| formula | space group | method | ωp,min [eV] |
|---|---|---|---|
| Y2TlAuO (yttrium thallium gold oxide) | P4/mmm, no. 123 | ML-r2SCAN | 2.84 |
| intermetallic Ca2Co2Ga3 | C2/m, no. 12 | ML-r2SCAN | 1.86 |
| intermetallic Ba6Zn3AgPd3 | I-4m2, no. 119 | ML-r2SCAN | 2.05 |
| Mg3Zn2Al3 | P-1 | ML-r2SCAN | 6.61 |
| Sr20Bi25Sb4As6 | Cm | ML-r2SCAN+rVV10 | 0.52 |
| Fe2PdMn | P4/mmm | ML-r2SCAN | 4.89 |
| Ba2Tb2Er3ZnGe6 | C2/m | ML-r2SCAN | 1.16 |
| La2Mn3Zn9P7 (lanthanum manganese zinc phosphide) | P-6, no. 174 | ML-r2SCAN | 0.48 |
| intermetallic Y2NiPt | Amm2, no. 38 | ML-r2SCAN | 3.49 |
| Ba6TaO2I3 | C2/m | ML-r2SCAN+rVV10 | 0.74 |
| intermetallic Ga2Pd3Sn5 | Cmc21, no. 36 | ML-r2SCAN | 2.83 |
| Mg4PtAg3 | P4/mmm | ML-r2SCAN | 7.11 |
| Mg3Sc4Ge | C2/m | ML-r2SCAN | 1.92 |
| Ba15Zn5Bi6Sb4 (barium zinc bismuth antimonide) | Pmm2, no. 25 | ML-r2SCAN+rVV10 | 0.13 |
| Mg2Ga2FeAg2 | Pmma | ML-r2SCAN | 2.76 |
| intermetallic LaRh4Ir | C2/m, no. 12 | ML-r2SCAN | 3.21 |
| intermetallic Mo3Cu | P-1, no. 2 | ML-r2SCAN | 4.27 |
| BaPtAs2 | Fmm2 | ML-r2SCAN | 1.31 |
| intermetallic YNi2Zn3 | P6/mmm, no. 191 | ML-r2SCAN | 4.59 |
| Y2Pt6Ge3 (yttrium platinum germanide) | P-62m, no. 189 | ML-r2SCAN | 2.88 |
| Ca6Al4InSb9Pd18 | P1, no. 1 | ML-r2SCAN | 2.00 |
| intermetallic CuNi3W6Au2 | P-1, no. 2 | ML-r2SCAN | 2.94 |
| Ta3Ti2VTe2 (tantalum titanium vanadium telluride) | Cmcm, no. 63 | ML-r2SCAN | 1.83 |
| intermetallic Co2Mg3Al2 | P63/mmc, no. 194 | ML-r2SCAN | 1.99 |
| Zr3Cu2Ir | P4/mmm | ML-r2SCAN | 3.13 |
| Ti18Nb10Al12V5Fe15 | P6/mmm, no. 191 | ML-r2SCAN | 1.50 |
| intermetallic Ca2In9Ga | P4/mmm, no. 123 | ML-r2SCAN | 5.40 |
| intermetallic BaRu2Cu3 | Cmcm, no. 63 | ML-r2SCAN | 1.62 |
| YCu4GeAs3 | Pmn21, no. 31 | ML-r2SCAN | 1.64 |
| MgCo4Sn6 | I-42m | ML-r2SCAN | 2.16 |
| intermetallic Ti3Ga2Al | Cmmm, no. 65 | ML-r2SCAN | 3.80 |
| BaMnSi2 (barium manganese silicide) | Cmcm, no. 63 | ML-r2SCAN | 1.23 |